Estimates for ideal, clean interfaces

| Compound | Functional | Work of separation [J/m²] |
|---|---|---|
| film of Ti3Al(20-21) [P63/mmc] on Au(111) [Fm-3m] | ML-r2SCAN+rVV10 | 3.84 |
| film of Ti5Si3(10-11) [P63/mcm] on Ti2InN(10-10) [P63/mmc] | ML-r2SCAN+rVV10 | 2.45 |
| film of KYS2(10-14) [R-3m] on CrN(100) [Fm-3m] | ML-r2SCAN+rVV10 | 0.79 |
| film of Ti8C5(0001) [R-3m] on Mo(100) [Im-3m] | ML-r2SCAN+rVV10 | 5.17 |